These calculated values have been blurred a little, so none is exact.

As for the AlSb/In$_{0.6875}$Al$_{0.3125}$As$_{0.75}$Sb$_{0.25}$ heterojunction, pseudomorphic on GaSb(001), the electron barrier from AlSb into In$_{0.6875}$Al$_{0.3125}$As$_{0.75}$Sb$_{0.25}$ with approximate HSE06 + spin-orbit coupling comes out at -0.96 eV.
The electron barrier from In$_{0.4375}$Al$_{0.5625}$As$_{0.375}$Sb$_{0.625}$ into In$_{0.6875}$Al$_{0.3125}$As$_{0.25}$Sb$_{0.75}$ obtained with approximate HSE06 + spin-orbit coupling for the In$_{0.4375}$Al$_{0.5625}$As$_{0.375}$Sb$_{0.625}$/In$_{0.6875}$Al$_{0.3125}$As$_{0.25}$Sb$_{0.75}$ heterojunction, pseudomorphic on InAs(001) is -0.19 eV.
Estimated electron barrier from In$_{0.1875}$Al$_{0.75}$Ga$_{0.0625}$N into Al$_{0.5625}$Ga$_{0.4375}$N for the In$_{0.1875}$Al$_{0.75}$Ga$_{0.0625}$N/Al$_{0.5625}$Ga$_{0.4375}$N heterojunction, pseudomorphic on GaN(10−10) (approximate HSE06 + spin-orbit coupling): about 0.26 eV.
Result for the Al$_{0.5}$Ga$_{0.5}$As/Al$_{0.0625}$Ga$_{0.9375}$As heterojunction, pseudomorphic on GaAs(001), approximate HSE06 + spin-orbit coupling level, electron barrier from Al$_{0.5}$Ga$_{0.5}$As into Al$_{0.0625}$Ga$_{0.9375}$As: about -0.23 eV.
For the SrGeO$_3$/LaAlO$_3$ heterojunction, pseudomorphic on SrGeO$_3$(001) (remark: this method failed a lab check: barrier for electrons), approximate dielectric-dependent hybrid + spin-orbit coupling gives the electron barrier from SrGeO$_3$ into LaAlO$_3$ as 3.01 eV.
System: Al0.9375Ga0.0625As/In0.75Al0.25P on AlAs(110); functional: approximate HSE06 + spin-orbit coupling; electron barrier from Al$_{0.9375}$Ga$_{0.0625}$As into In$_{0.75}$Al$_{0.25}$P: about 0.14 eV.
With approximate HSE06 + spin-orbit coupling, the electron barrier from In$_{0.5}$Al$_{0.5}$As into In$_{0.375}$Al$_{0.625}$As for the In$_{0.5}$Al$_{0.5}$As/In$_{0.375}$Al$_{0.625}$As heterojunction, pseudomorphic on InP(001) is -0.01 eV.
The table lists the approximate HSE06 + spin-orbit coupling electron barrier from ZnSe$_{0.875}$Te$_{0.125}$ into Hg$_{0.25}$Mg$_{0.75}$S for the ZnSe$_{0.875}$Te$_{0.125}$/Hg$_{0.25}$Mg$_{0.75}$S heterojunction, pseudomorphic on InP(001) as -0.2 eV.
Property: electron barrier from In$_{0.875}$Al$_{0.125}$As into In$_{0.625}$Ga$_{0.375}$As; system: the In$_{0.875}$Al$_{0.125}$As/In$_{0.625}$Ga$_{0.375}$As heterojunction, pseudomorphic on In$_{0.9375}$Ga$_{0.0625}$As(001); approximate HSE06 + spin-orbit coupling value: -0.27 eV.
Evaluating the electron barrier from Si$_{0.90625}$Sn$_{0.09375}$ into Ge for Si0.90625Sn0.09375/Ge on Si(001) with approximate HSE06 + spin-orbit coupling gives 0.48 eV.
Next is the YLuO$_3$/CaZr$_{0.75}$Ti$_{0.25}$O$_3$ heterojunction, pseudomorphic on CaZr$_{0.75}$Ti$_{0.25}$O$_3$(001) (remark: this method failed a lab check: barrier for electrons), where approximate dielectric-dependent hybrid + spin-orbit coupling puts the electron barrier from YLuO$_3$ into CaZr$_{0.75}$Ti$_{0.25}$O$_3$ at about -2.21 eV.
As for the AlAs$_{0.4375}$P$_{0.5625}$/In$_{0.375}$Ga$_{0.625}$P heterojunction, pseudomorphic on GaAs(001), the electron barrier from AlAs$_{0.4375}$P$_{0.5625}$ into In$_{0.375}$Ga$_{0.625}$P with approximate HSE06 + spin-orbit coupling comes out at about 0.08 eV.
With exchange and correlation described by approximate HSE06 + spin-orbit coupling, the electron barrier from Ge into Si for the Ge/Si heterojunction, pseudomorphic on Si$_{0.65625}$Ge$_{0.34375}$(110) is about -0.56 eV.
Here the electron barrier from KTaO$_3$ into KNbO$_3$ for the KTaO$_3$/KNbO$_3$ heterojunction, pseudomorphic on CaSnO$_3$(001) (remark: this method failed a lab check: barrier for electrons) is given by approximate dielectric-dependent hybrid + spin-orbit coupling as about -0.99 eV.
Approximate HSE06 + spin-orbit coupling predicts the electron barrier from InAs$_{0.625}$Sb$_{0.375}$ into In$_{0.875}$Al$_{0.125}$As$_{0.25}$Sb$_{0.75}$ for InAs0.625Sb0.375/In0.875Al0.125As0.25Sb0.75 on InP0.3125Sb0.6875(001) (remark: a layer has next to no gap) to be 0.1 eV.
According to approximate HSE06 + spin-orbit coupling, the electron barrier from Ge into Si$_{0.78125}$Ge$_{0.09375}$Sn$_{0.125}$ for Ge/Si0.78125Ge0.09375Sn0.125 on Ge0.96875Sn0.03125(001) equals about -0.4 eV.
If you need the electron barrier from In$_{0.5}$Al$_{0.125}$Ga$_{0.375}$Sb into In$_{0.625}$Ga$_{0.375}$Sb for the In$_{0.5}$Al$_{0.125}$Ga$_{0.375}$Sb/In$_{0.625}$Ga$_{0.375}$Sb heterojunction, pseudomorphic on In$_{0.4375}$Ga$_{0.5625}$Sb(001), approximate HSE06 + spin-orbit coupling gives -0.20 eV.
The electron barrier from In$_{0.1875}$Ga$_{0.8125}$Sb into AlSb that approximate HSE06 + spin-orbit coupling assigns to the In$_{0.1875}$Ga$_{0.8125}$Sb/AlSb heterojunction, pseudomorphic on GaSb(001) is about 0.50 eV.
